These notes report only estimates from a machine-learned model of what the named methods would give, not calculations or measurements. Some random noise has been added.

This section concerns the Pt(111)/ZnO(11-20) (wurtzite structure) interface after the addition of H at an areal density of 13.8 nm^-2 (remark: not checked against measurements), whose work of separation (relaxed, with the impurity staying on whichever surface gives the lower energy) in estimated r2SCAN is 1.47 J/m2.
The estimated r2SCAN+rVV10 separation energy per unit area (after relaxation, impurity kept on the side that minimizes the energy) for the In(101)/YF3(010) (β-YF3 structure) boundary decorated with a sheet density of 7.2e14 S atoms per cm² (remark: this method failed a lab check: a work of adhesion's change between two substrates) is about 0.4 J/m².
In the case of the Fe(110)-on-MnP-type NiGe(011) interface carrying O at 6.5 atoms per nm² (remark: not checked against measurements), the relaxed work of separation (cost per unit area of detaching the film, with the impurity on the more favourable face) from estimated r2SCAN is about 1.4 J/m².
Our estimated r2SCAN estimate of the work of separation for the Pt(001)-on-C54-type TiSi2(001) interface carrying 1.1e15 atoms/cm² of Zr (remark: not checked against measurements) is 3.43 J/m².
The estimated r2SCAN relaxed adhesion energy (work per area to split the interface, minimized over which surface keeps the impurity) for CoAl(110) in contact with WSi-ended W5Si3(110) (W5Si3 structure) across an interface containing 8.2 S atoms per square nanometre (remark: not checked against measurements) is 0.87 J/m2.
